Machine-learning estimates, not calculations

## P6/mmm YCu5(0001) on F-43m InP(100)
surrogate r2SCAN+rVV10 results
remark: this method failed a lab check: work of separation
separation work: 2.63 J m-2

## Ia-3 La2O3(110) on I-42d CuGaS2(101)
surrogate r2SCAN+rVV10 results
separation work: 1.11 J m-2